Estimates for ideal, clean interfaces

Calculations on Ce (111) bonded to YAlO3 (001) with estimated r²SCAN+rVV10 (remark: this method failed a lab check: a work of adhesion's change between two substrates) yield an ideal work of separation of 1.88 J/m^2.
With estimated r²SCAN+rVV10, we obtain for Fm-3m NiSi2(111) on P63mc ZnO(10-10) (remark: this method failed a lab check: work of separation) an ideal work of separation of 1.85 J/m^2.
Calculations on Cmcm SnSe(010) on R-3m RbDyS2(0001) with estimated r²SCAN+rVV10 yield an ideal work of separation of 0.23 J/m^2.
Calculations on Sn (110) covered by Cu3Ge (001) with estimated r²SCAN+rVV10 yield an ideal work of separation of 1.68 J/m^2.
With estimated r²SCAN+rVV10, we obtain for Ni3P (110) covered by Tm (10-10) an ideal work of separation of 3.63 J/m^2.
With estimated r²SCAN+rVV10, we obtain for NbIr (110) covered by Mo2B (101) an ideal work of separation of 5.55 J/m^2.
Calculations on RbDyO2 (0001) covered by LiPb (10-11) with estimated r²SCAN+rVV10 (remark: this method failed a lab check: work of separation) yield an ideal work of separation of 0.38 J/m^2.
Calculations on Sr2NI (0001) covered by SrZnO2 (001) with estimated r²SCAN+rVV10 yield an ideal work of separation of 0.31 J/m^2.
With estimated r²SCAN+rVV10, we obtain for Pm-3m RuAl(110) on I-42d CuInSe2(101) (remark: this method failed a lab check: work of separation) an ideal work of separation of 1.69 J/m^2.
Calculations on CoAsS (010) covered by MgIn2S4 (100) with estimated r²SCAN+rVV10 yield an ideal work of separation of 0.67 J/m^2.
Calculations on δ-NbN (100) covered by As (0001) with estimated r²SCAN+rVV10 yield an ideal work of separation of 1.05 J/m^2.
Calculations on MgTe2 (100) covered by MgCN2 (01-12) with estimated r²SCAN+rVV10 yield an ideal work of separation of 0.39 J/m^2.
With estimated r²SCAN+rVV10, we obtain for SrSi6N8 (100) covered by V2C (010) (remark: this method failed a lab check: work of separation) an ideal work of separation of 3.82 J/m^2.
Calculations on YPd3 (100) covered by CoSi2 (110) with estimated r²SCAN+rVV10 yield an ideal work of separation of 3.58 J/m^2.
With estimated r²SCAN+rVV10, we obtain for Ti3Se4 (11-20) covered by TaO2 (110) an ideal work of separation of 0.6 J/m^2.
With estimated r²SCAN+rVV10, we obtain for NbIr3 (110) covered by Cr3C2 (100) an ideal work of separation of 5.63 J/m^2.